Compound	Space group	Functional	Interband ε2 at 1 eV
Sc2IrPt	P4/mmm	ML-r²SCAN	27.7